Surrogate-model predictions

ML-predicted r2SCAN+rVV10 gives a cubic C(111)/tetragonal ZrO$_2$(100) stack a work of interfacial separation of 0.55 J/m².

ML-predicted r2SCAN+rVV10 gives a NaAlF$_4$(010)/BaI$_2$(101) stack a work of interfacial separation of 0.29 J/m².

ML-predicted r2SCAN+rVV10 gives a SrMg$_2$Bi$_2$(10-11)/Si$_2$N$_2$O(010) stack a work of interfacial separation of 1.56 J/m².

ML-predicted r2SCAN+rVV10 gives a CuAu(110)/Mo$_3$Ge(110) stack a work of interfacial separation of 3.79 J/m².

ML-predicted r2SCAN+rVV10 predicts that Ce(111)/graphite-structured C(0001) (remark: this method failed its lab check) has a work of separation (WoS) of 0.6 J/m².

ML-predicted r2SCAN+rVV10 gives a ScGe$_2$(021)/ZrRh$_3$(110) stack a work of interfacial separation of 4.11 J/m².

ML-predicted r2SCAN+rVV10 gives Pnma Ir2Si(100) on Fm-3m HoN(100) (remark: this method failed a lab check: work of separation) a work of interfacial separation of 2.89 J/m².

ML-predicted r2SCAN+rVV10 gives a V(110)/CuInSe$_2$(110) stack (remark: this method failed a lab check: work of separation) a work of interfacial separation of 2.74 J/m².

ML-predicted r2SCAN+rVV10 gives Pm-3m TbMg(100) on P6/mmm YCo5(10-10) a work of interfacial separation of 3.54 J/m².

ML-predicted r2SCAN+rVV10 gives Cmmm Nb5B6(010) on P63/mmc Mg(0001) a work of interfacial separation of 2.76 J/m².

ML-predicted r2SCAN+rVV10 predicts that a Ta$_2$C(0001)/perovskite CaSnO$_3$(100) stack (remark: this method failed a lab check: work of separation) has a work of interfacial separation of 3.66 J/m².

ML-predicted r2SCAN+rVV10 predicts that a Sn(101)/Ru$_2$B$_3$(10-11) stack has a work of interfacial separation of 2.33 J/m².

ML-predicted r2SCAN+rVV10 gives a RuAl(111)/PaN(100) stack a work of interfacial separation of 4.7 J/m².

ML-predicted r2SCAN+rVV10 predicts that P-6m2 WC(10-11) on I4/mcm TlInTe2(100) (remark: this method failed a lab check: work of separation) has a work of interfacial separation of 1.6 J/m².

ML-predicted r2SCAN+rVV10 predicts that a Ni$_2$B(101)/Nb$_5$Si$_3$(100) stack has a work of interfacial separation of 4.51 J/m².

ML-predicted r2SCAN+rVV10 gives Fm-3m YB12(111) on I4/mmm Li2CN2(101) (remark: this method failed a lab check: work of separation) a work of interfacial separation of 0.63 J/m².

ML-predicted r2SCAN+rVV10 predicts that Fm-3m HoTe(100) on P63/mcm Y5Ge3(10-10) has a work of interfacial separation of 1.51 J/m².

ML-predicted r2SCAN+rVV10 gives a tetragonal ZrO$_2$(100)/CsS(101) stack a work of interfacial separation of 0.92 J/m².

ML-predicted r2SCAN+rVV10 gives Au(111)/VN(110) (remark: this method has passed no lab check, and failed one on pairs that react) a work of separation (WoS) of 2.08 J/m².

ML-predicted r2SCAN+rVV10 gives I4/mmm TaNi2(001) on I-42d AgInSe2(110) (remark: this method failed a lab check: work of separation) a work of interfacial separation of 2.17 J/m².

ML-predicted r2SCAN+rVV10 gives Na(110) on LaGaO3(100) (orthorhombic perovskite structure) (remark: this method failed a lab check: a work of adhesion's change between two substrates) a work of separation (WoS) of 0.92 J/m².

ML-predicted r2SCAN+rVV10 predicts that P-421c Pd4Se(001) on Fd-3m LuRh2(100) has a work of interfacial separation of 4.68 J/m².

ML-predicted r2SCAN+rVV10 gives a LaH$_2$(110)/Au(100) stack a work of interfacial separation of 1.92 J/m².

ML-predicted r2SCAN+rVV10 predicts that Cmcm ScGe(111) on P63/mmc Li3As(10-11) (remark: this method failed a lab check: work of separation) has a work of interfacial separation of 1.03 J/m².

ML-predicted r2SCAN+rVV10 predicts that a TiRu(111)/TaGe$_2$(0001) stack has a work of interfacial separation of 4.3 J/m².

ML-predicted r2SCAN+rVV10 gives a CoPt(001)/LaZn(110) stack a work of interfacial separation of 3.75 J/m².

ML-predicted r2SCAN+rVV10 predicts that Fm-3m PbSe(110) on I4/mmm Sr4P2O(110) has a work of interfacial separation of 0.81 J/m².

ML-predicted r2SCAN+rVV10 gives Fm-3m Ir2P(100) on I4/m Ga2Te5(101) (remark: this method failed a lab check: work of separation) a work of interfacial separation of 3.03 J/m².

ML-predicted r2SCAN+rVV10 gives Tl(0001)/YAlO$_3$(100) (remark: this method failed a lab check: a work of adhesion's change between two substrates) a work of separation (WoS) of 0.62 J/m².

ML-predicted r2SCAN+rVV10 predicts that a CuSbS$_2$(001)/Ba$_2$TiO$_4$(001) stack has a work of interfacial separation of 0.73 J/m².

ML-predicted r2SCAN+rVV10 predicts that Cm ScAl3N4(010) [wurtzite (11-20)] on Pnna BiNbO4(010) has a work of interfacial separation of 1.6 J/m².

ML-predicted r2SCAN+rVV10 predicts that a LaTe(100)/ScNiBi(110) stack (remark: this method failed a lab check: work of separation) has a work of interfacial separation of 1.15 J/m².